Rough figures, taken from calculations and perturbed at random

When Nb on Hf's site next to a vacancy of O in monoclinic HfO2 is calculated with approximate HSE06, the 0/-1 ionization level above the VBM is 3.7 eV.
We ran approximate HSE06 on interstitial O in monoclinic ZrO2 and found that its transition level above valence band (0/-2) is 2.75 eV.